Estimates for ideal, clean interfaces

| Compound | Functional | Remark | Work of separation [J m⁻²] |
|---|---|---|---|
| Pnma Ni2Ge(001) on I4/mcm Fe2B(001) | estimated r2SCAN+rVV10 | - | 4.36 |
| I23 Bi12SiO20(100) on P21/m TiS3(001) | estimated r2SCAN+rVV10 | - | 0.35 |
| Ti₉Se₂(100) [Pbam]/NiGe(101) [Pnma] stack | estimated r2SCAN+rVV10 | - | 4.28 |
| PbI₂(0001) [P6₃mc] [4H polytype]/GaAs(111)A [F4̄3m] stack | estimated r2SCAN+rVV10 | - | 0.24 |
| Mg(0001) on top of ζ-Fe2N-structured W₂C(111) | estimated r2SCAN+rVV10 | this method has passed no lab check, and failed one on pairs that react | 2.48 |
| Pm-3m ScAl3(100) on P6/mmm YSi2(10-11) | estimated r2SCAN+rVV10 | - | 1.76 |
| TiC(100) [Fm3̄m]/LiNbO₃(112̄0) [R3c] stack | estimated r2SCAN+rVV10 | this method failed a lab check: work of separation | 1.56 |
| Pm-3m SmRh(110) on Fd-3m YIr2(110) | estimated r2SCAN+rVV10 | - | 3.54 |
| Fm-3m Rh2P(110) on P-3m1 HfS2(0001) | estimated r2SCAN+rVV10 | this method failed a lab check: work of separation | 0.7 |
| Mg(0001) [P6₃/mmc]/YPtSb(110) [F4̄3m] stack | estimated r2SCAN+rVV10 | this method failed a lab check: work of separation | 1.51 |
| Zr₅Al₃C(101̄0) [P6₃/mcm]/FePt(001) [P4/mmm] stack | estimated r2SCAN+rVV10 | - | 4.62 |
| Pd₃Sn(111) [Pm3̄m]/ZrNi₃(101̄1) [P6₃/mmc] stack | estimated r2SCAN+rVV10 | - | 3.42 |